ML estimates (not simulated directly)

ML-r2SCAN+rVV10 with HSE06 band edges run on Ia-3 lutetium oxide (110)/R-3 CaMgC2O6(10-14) finished: valence band offset ΔE_v (positive if lower in CaMgC2O6) = 1.19 eV
ML-r2SCAN+rVV10 with HSE06 band edges run on P21/c arsenic triselenide (010)/F-43m indium antimonide (111)A finished: valence band offset ΔE_v (positive if lower in InSb) = -1.24 eV
ML-r2SCAN+rVV10 with HSE06 band edges run on P63mc magnesium telluride (11-20)/P42/mnm magnesium hydride (110), lattice match 2 finished: valence band offset ΔE_v (positive if lower in MgH2) = 1.62 eV
ML-r2SCAN+rVV10 with HSE06 band edges run on Fm-3m sodium chloride (100)/P4/nmm strontium hydride chloride (001) finished: valence band offset ΔE_v (positive if lower in SrHCl) = -1.31 eV
ML-r2SCAN+rVV10 with HSE06 band edges run on Fd-3m zinc gallate (111)/Fm-3m sodium bromide (110), lattice match 2 finished: valence band offset ΔE_v (positive if lower in NaBr) = -0.11 eV
ML-r2SCAN+rVV10 with HSE06 band edges run on Fm-3m lithium fluoride (100)/P42/mnm magnesium hydride (100) finished: valence band offset ΔE_v (positive if lower in MgH2) = -3.49 eV
ML-r2SCAN+rVV10 with HSE06 band edges run on I4/mmm Sr2TiO4(001) on Fd-3m ZnGa2O4(110) finished: valence band offset ΔE_v (positive if lower in ZnGa2O4) = 1.52 eV
ML-r2SCAN+rVV10 with HSE06 band edges run on Fm-3m lead sulfide (100)/R-3m NaScO2(10-14) finished: valence band offset ΔE_v (positive if lower in NaScO2) = 2.16 eV
ML-r2SCAN+rVV10 with HSE06 band edges run on P-3m1 Cs2PtC2(10-10)/Ia-3 scandium oxide (100) finished: valence band offset ΔE_v (positive if lower in Sc2O3) = 3.12 eV
ML-r2SCAN+rVV10 with HSE06 band edges run on P42/mmc platinum(II) sulfide (001)/P-3m1 zirconium disulfide (0001) finished: valence band offset ΔE_v (positive if lower in ZrS2) = 0.61 eV
ML-r2SCAN+rVV10 with HSE06 band edges run on Fm-3m potassium chloride (100)/Fm-3m lead telluride (110) finished: valence band offset ΔE_v (positive if lower in PbTe) = -3.10 eV
ML-r2SCAN+rVV10 with HSE06 band edges run on Pnma calcium zirconate (100)/Pm-3m cesium chloride (110) finished: valence band offset ΔE_v (positive if lower in CsCl) = 0.80 eV
ML-r2SCAN+rVV10 with HSE06 band edges run on P63/mmc silver cobalt oxide (0001)/P4/mbm potassium tetrafluoroaluminate (001) finished: valence band offset ΔE_v (positive if lower in KAlF4) = 4.53 eV
ML-r2SCAN+rVV10 with HSE06 band edges run on Cmc21 disilicon dinitride oxide (110)/Pmc21 InGaN2(100) [wurtzite (11-20)] finished: valence band offset ΔE_v (positive if lower in InGaN2) = -1.17 eV
ML-r2SCAN+rVV10 with HSE06 band edges run on C2/c SrGa4O7(100)/R-3m barium hexafluorotitanate (10-10) finished: valence band offset ΔE_v (positive if lower in BaTiF6) = 3.09 eV
ML-r2SCAN+rVV10 with HSE06 band edges run on P63/mmc WSe2(0001) on P63mc BeO(10-10) finished: valence band offset ΔE_v (positive if lower in BeO) = 3.39 eV